# A fitted model's guesses for known or invented materials (not first-principles results)

ML-r2SCAN with HSE06 band edges run on HfSn contact on GaN(0001) (remark: this method failed a lab check) finished: electron injection barrier = 0.43 eV